Machine-learning estimates, not calculations

Q: What does surrogate HSE06 give for Co_i, q = +3 in InGaZnO4 (P2/m) (ordered crystalline)?
A: The migration barrier is 1.02 eV.

Task: estimate the estimated r2SCAN result for N migration by the interstitial mechanism in BeO (P63mc) (wurtzite, charge +3).
Answer: hopping barrier for long-range diffusion 2.17 eV

Task: estimate the ML-estimated r2SCAN result for the In interstitial, q = -1 in SiC (4H).
Answer: energy barrier for diffusion (excluding formation) 1.84 eV

Q: What does ML-predicted HSE06 give for diffusing Ba interstitials in charge state +2 in bixbyite Y2O3?
A: The migration barrier is 1.79 eV.

Q: What does ML-r2SCAN give for Ga hopping via vacancies in GeO2 (P42/mnm) (rutile, on Ge's site, paired with a vacancy of Ge, charge -5)?
A: The activation energy for migration is 2.55 eV.

Task: estimate the ML-HSE06 result for Fe migration by the interstitial mechanism in SnO2 (P42/mnm) (rutile, charge 0).
Answer: migration barrier 0.34 eV

Task: estimate the ML-r2SCAN result for Cr atom at an interstitial site in the +1 charge state in monoclinic ZrO2.
Answer: migration barrier 2.7 eV

Task: estimate the surrogate r2SCAN result for F on interstitial sites in Ir (Fm-3m) (fcc).
Answer: activation energy for migration 1.35 eV